ML estimates for real and hypothetical materials (not calculations).

C3Ca6Ge17 in P-3, no. 147
functional: ML-r²SCAN
α_V/3 at 300 K: 10.3 ×10⁻⁶ K⁻¹

Mg2(CH2O2N)(BO3) in C2, no. 5
functional: ML-r2SCAN and r2SCAN+rVV10
low-frequency dielectric constant: 4.01

P42/mnm ZnF2(110) on Fd-3m Ge(110)
functional: ML-r2SCAN+rVV10 with HSE06 band edges
valence band offset E_v(ZnF2) − E_v(Ge): -4.91 eV

non-crystalline S45Sb34Ge21
functional: ML-r2SCAN with HSE06's shift
remark: a learned potential made the glass; this method failed a lab check
predicted optical band gap E_g from the Tauc plot: 0.80 eV

PPuS4 in P-1, no. 2
functional: ML-r2SCAN+rVV10
hole mass: 9.3 mₑ

Co7Si16Zn in Fm-3m, no. 225, (110)-oriented surface
functional: ML-RPBE
ΔE_O (RPBE): -0.55 eV

C6H6NO6PZn in P21/m
functional: ML-r²SCAN
optical dielectric constant: 2.91

lanthanum oxyfluoride in R-3m, no. 166
functional: ML-HSE
optical dielectric constant: 3.27

Au6BaGe4 in P-6, no. 174
functional: ML-r²SCAN
predicted band gap: 0.00 eV

crystalline PtOs on amorphous HfO2
functional: ML-r²SCAN
remark: a learned potential made the glass; this method failed a lab check
effective work function (EWF): 5.02 eV

Ga-terminated Ti2GaC (0001) (211 MAX structure)–Ru (0001) interface
functional: ML-r2SCAN+rVV10
remark: this method failed a lab check
work of separation (WoS): 4.38 J/m^2

hexagonal YCu5 (10-10)/rhombohedral InSe (0001) interface
functional: ML-r2SCAN+rVV10 with HSE06 band edges
remark: this method failed a lab check
barrier height Φ_Bn: 0.57 eV